Crystal	Space group	Method	Poisson's coefficient ν
intermetallic MgHf2Zn3	Cmmm, orthorhombic	ML-r2SCAN	0.295
PdGaS2 (palladium gallium sulfide)	I4/mcm, tetragonal	ML-r2SCAN	0.352
Cr2Rh9Cu	P4/mmm	ML-r2SCAN	0.269
Li4AlRh3O8 (lithium aluminum rhodium oxide)	R-3m, rhombohedral	ML-r2SCAN	0.288
CaMgSb2	Pnma	ML-r2SCAN	0.242
Ta5Nb4Cu3Bi3Sb3	Cm	ML-r²SCAN+rVV10	0.312
intermetallic LaMgRh2Ni2	P-3m1, trigonal	ML-r2SCAN	0.333
Ba1 O8 S2 Sr1	I4_1/a, tetragonal	ML-r2SCAN	0.308
Ag6NpF12	R-3	ML-r2SCAN	0.432
Y2PSe	P4/mmm	ML-r2SCAN	0.225
intermetallic CaMg2ZnCu	I4mm, tetragonal	ML-r2SCAN	0.327
intermetallic HgPd2Cu4	Cmcm, orthorhombic	ML-r²SCAN+rVV10	0.377
ZrReTe4 (zirconium rhenium telluride)	P1, triclinic	ML-r²SCAN+rVV10	0.243
Ge3 Rh1 Si1	I4mm, tetragonal	ML-r2SCAN	0.331
intermetallic Ba5SrSn6	Immm, orthorhombic	ML-r2SCAN	0.247
CsRbKH3 (cesium rubidium potassium hydride)	P2_1/m, monoclinic	ML-r2SCAN	0.249